We used a machine-learned model to estimate what the named method would give for every value below; these are not calculations or measurements. Some random noise has been added.

For a system consisting of the nearest-neighbour pair of the O interstitial and a single Pt atom replacing Si in SiGe, ordered as zinc blende (the real alloy is random) (remark: all defects neutral), the estimated HSE06 binding energy is about 0.36 eV.
Using estimated r2SCAN, we find that the segregation energy (dopant energy at the best interface site minus that inside the semiconductor) for an interstitial Co atom at the interface of Ge(001) with an overlayer of C49-TiSi2 (remark: an idealized interface) is -2.4 eV.
The estimated HSE06 value of the neutral-state binding energy for the Sc_i defect as a nearest neighbour of a single B atom replacing Si in α-quartz SiO2 is 7.2 eV.
Question: For a layer of Pt(111) on a substrate of baddeleyite-type HfO2(001) with F at a dose of 9.5e14 cm^-2 sandwiched between them (remark: this method failed a lab check: a work of adhesion's change between two substrates), what is the impurity-modified work of separation in estimated r2SCAN+rVV10? Answer: about 2.2 J/m2.
Note on an overlayer of Au(001) on TaN-ended ε-Fe2N-type Ta2N(10-11) with 1.3e15 F atoms per square centimetre at the buried interface (remark: not checked against measurements): work of separation with estimated r2SCAN is 0.11 J/m².
Here the neutral complex binding energy for an extra Co atom between lattice sites and a single C atom replacing Ge in adjacent positions in the germanium lattice is given by estimated HSE06 as 0.66 eV.
The estimated HSE06 number for the binding energy (drop in energy from two distant neutral defects to one neutral pair) of SiGe (F-43m) with the Al_Ge substitutional defect sitting right next to Zr at an interstitial site is about 1.5 eV.
Our estimated HSE06 estimate of the total binding energy (energy released on assembling the neutral cluster from isolated neutral defects) for a cluster of three Ga and one Bi substituted next to a vacancy in germanium is 3.6 eV.
If estimated r2SCAN is used for Ru(0001) deposited over 8.7 atoms/nm² of F on MoO2(010) (tugarinovite structure) (remark: not checked against measurements), the resulting relaxed separation energy per unit area is 1.5 J/m2.
Here the relaxed work of separation (impurity left on the energetically preferred surface) for Pd(001) bonded to wurtzite-type ZnO(10-10) with 3.6 atoms/nm² of Al in between (remark: this method failed a lab check: a work of adhesion's change between two substrates) is given by estimated r2SCAN+rVV10 as 2.54 J/m².
Turning to TiAl(101) deposited over Si at 3.5 atoms per nm² on HfO2(210) (polar orthorhombic hafnia structure) (remark: this method failed a lab check: a work of adhesion's change between two substrates), the estimated r2SCAN+rVV10 relaxed work of separation amounts to 1.1 J/m2.
The table lists the estimated HSE06 neutral-pair binding energy for AlAs (F-43m) with O at a site normally held by As sitting right next to a single Ru interstitial as 1.7 eV.
The estimated HSE06 result for the neutral-interstitial binding energy of the Nb_i defect bound to a dopant-vacancy complex of composition Sn3V in germanium is about 1.9 eV.
Estimated relaxed work of separation (impurity left on the energetically preferred surface) for β-NaFeO2-type LiGaO2(100) coated with Zn(0001), with 0.67 ML of H at the boundary (remark: not checked against measurements) (estimated r2SCAN): 0.1 J/m2.
